Machine-learning estimates for possibly hypothetical materials (not calculations):

compound & symmetry & functional & result \\
\hline
CH8ZnF4ClPO & P21/c & ML-r2SCAN+rVV10 & effective hole mass 5 m0 \\
cesium strontium zinc fluoride Cs$_3$SrZn$_2$F$_9$ & No. 164 & ML-DFT-r2SCAN & effective hole mass 4 m0 \\
Sc$_2$Te$_3$O$_{10}$ & No. 14 & ML-DFT-r2SCAN & effective hole mass 4 m0 \\
magnesium zinc phosphide Mg$_2$ZnP$_2$ & No. 14 & ML-r2SCAN+rVV10 & effective hole mass 0.6 m0 \\
barium yttrium aluminum oxide Ba$_3$YAl$_2$O$_8$ & No. 13 & ML-DFT-r2SCAN & effective hole mass 4 m0 \\
Ba4Li3La2Ir2IO18 & Cc & ML-DFT-r2SCAN & effective hole mass 13 m0 \\
Cs2CaHfSe4 & P2/m & ML-DFT-r2SCAN & effective hole mass 0.7 m0 \\
sodium lead oxide Na$_2$Pb$_2$O$_3$ & No. 199 & ML-r2SCAN+rVV10 & effective hole mass 0.5 m0 \\
SnAg$_4$GeF$_{12}$ & No. 143 & ML-DFT-r2SCAN & effective hole mass 22 m0 \\
KNaTi(CN)₄·3H₂O & Cc, monoclinic & ML-r2SCAN+rVV10 & effective hole mass 5 m0 \\
BaAgScS2Se & Cmcm & ML-r2SCAN+rVV10 & effective hole mass 0.7 m0 \\
C$_9$H$_{11}$Cd$_2$LaO$_{13}$ & No. 2 & ML-r2SCAN+rVV10 & effective hole mass 8 m0 \\
Ba6Li6Zr3S17 & P-6m2 & ML-DFT-r2SCAN & effective hole mass 1.3 m0 \\
TlGaScCl6 & C2 & ML-r2SCAN+rVV10 & effective hole mass 4 m0 \\
potassium tungsten oxide K$_2$WO$_3$ & No. 147 & ML-r2SCAN, without spin-orbit coupling, averaged at 300 K, over all directions & average hole effective mass 4 m0 \\
cerium silver chloride CeAgCl$_6$ & No. 14 & ML-r2SCAN+U+rVV10 & effective hole mass 6 m0 \\